Surrogate-model predictions

We ran ML-r²SCAN+rVV10 on V3Ge(110) on top of TiS3(10-1) (remark: this method failed a lab check: work of separation) and found that its work of separation is 4.79 J/m^2.
When NiAl(110) on Nb-ended NbB2(0001) (aluminium diboride structure) is calculated with ML-r²SCAN+rVV10 (remark: this method has passed no lab check, and failed one on pairs that react), the work of separation is 4.45 J/m^2.
When Mo3Ge(100) on top of CaZn2As2(0001) is calculated with ML-r²SCAN+rVV10 (remark: this method failed a lab check: work of separation), the work of separation is 2.46 J/m^2.
We ran ML-r²SCAN+rVV10 on HoTl(111) on top of CaCd2As2(0001) (remark: this method failed a lab check: work of separation) and found that its work of separation is 1.58 J/m^2.